1. interface of CaSnO₃ with Ca₀.₅Pb₀.₅Zr₀.₅Hf₀.₅O₃ on a (001) Sr₀.₅Ca₀.₅Hf₀.₂₅Sn₀.₇₅O₃ substrate: an ML model of a dielectric-dependent hybrid+SOC (remark: this method failed a lab check) hole barrier from the first layer into the second -1.8 eV
2. interface of β-AlₓIn₁₋ₓGaO₃ (x = 0.5) with β-AlInₓGa₁₋ₓO₃ (x = 0.5) on a (010) β-Ga₂O₃ substrate: an ML model of a dielectric-dependent hybrid+SOC (remark: this method failed a lab check) hole barrier from the first layer into the second 0.3 eV
3. interface of β-AlₓIn₁₋ₓGaO₃ (x = 0.5) with β-(AlₓIn₁₋ₓ)₂O₃ (x = 0.75) on a (010) β-Al₁.₂₅Ga₀.₇₅O₃ substrate: an ML model of a dielectric-dependent hybrid+SOC (remark: this method failed a lab check) hole barrier from the first layer into the second 0.5 eV
4. β-Al0.5In0.5GaO3/β-Al1.5In0.5O3 on β-Al0.25In0.25Ga1.5O3(−201): an ML model of a dielectric-dependent hybrid+SOC (remark: this method failed a lab check) hole barrier from the first layer into the second 0.5 eV
5. interface of AgNbO₃ with KTaₓNb₁₋ₓO₃ (x = 0.25) on a (001) LaScO₃ substrate: an ML model of a dielectric-dependent hybrid+SOC (remark: this method failed a lab check) hole barrier from the first layer into the second 0.6 eV
6. La0.5Y0.5Al0.5Sc0.5O3/PbSnO3 on BaTiO3(001): an ML model of a dielectric-dependent hybrid+SOC (remark: this method failed a lab check) hole barrier from the first layer into the second -0.6 eV
7. interface of β-(AlₓGa₁₋ₓ)₂O₃ (x = 0.125) with β-Al₁.₂₅In₀.₂₅Ga₀.₅O₃ on a (001) β-Al₁.₂₅Ga₀.₇₅O₃ substrate: an ML model of a dielectric-dependent hybrid+SOC (remark: this method failed a lab check) hole barrier from the first layer into the second 0.2 eV
8. β-AlIn0.5Ga0.5O3/β-AlGaO3 on β-Fe0.75Ga1.25O3(010): an ML model of a dielectric-dependent hybrid+SOC (remark: this method failed a lab check) hole barrier from the first layer into the second 0.0 eV